Estimated by a model fitted to DFT

| Formula | Functional | Remark | Result |
|---|---|---|---|
| In(101) (I4/mmm)/Ba2ZrO4(110) (I4/mmm) | ML-estimated r2SCAN+rVV10 | this method failed a lab check: work of separation | separation work 0.7 J/m^2 |
| Ag(001) on Ta2C(01−12) (anti-CdI2 structure) | ML-estimated r2SCAN+rVV10 | this method has passed no lab check, and failed one on pairs that react | ideal work of separation (W_sep) 2.6 J/m^2 |
| HfMo2(100) (Fd-3m)/MoO3(100) (Pnma) | ML-estimated r2SCAN+rVV10 | this method failed a lab check: work of separation | separation work 4.2 J/m^2 |
| VN(100) (Fm-3m)/YSi2(11-20) (P6/mmm) | ML-estimated r2SCAN+rVV10 | - | separation work 1.2 J/m^2 |
| I-42d SiO2(100) on R-3c AlF3(01-12) | ML-estimated r2SCAN+rVV10 | - | separation work 2.2 J/m^2 |
| P-43m Cu3VSe4(100) on Cmc21 Ca3Ti2O7(100) | ML-estimated r2SCAN+rVV10 | - | separation work 1 J/m^2 |
| Ta2C(01-11) (P-3m1)/Ba3SnO(100) (Pm-3m) | ML-estimated r2SCAN+rVV10 | - | separation work 2 J/m^2 |
| MgAg(100) (Pm-3m)/V2C(010) (Pbcn) | ML-estimated r2SCAN+rVV10 | - | separation work 2.6 J/m^2 |
| Ag(110) (Fm-3m)/Ti2AlN(0001) (P63/mmc) | ML-estimated r2SCAN+rVV10 | - | separation work 3 J/m^2 |
| ZrNi3(0001) (P63/mmc)/WSi2(110) (I4/mmm) | ML-estimated r2SCAN+rVV10 | - | separation work 4.4 J/m^2 |
| VIr3(111) (Pm-3m)/BaSi2O5(100) (Pnma) | ML-estimated r2SCAN+rVV10 | this method failed a lab check: work of separation | separation work 0.4 J/m^2 |
| PrCd(110) (Pm-3m)/KLaO2(10-14) (R-3m) | ML-estimated r2SCAN+rVV10 | this method failed a lab check: work of separation | separation work 0.8 J/m^2 |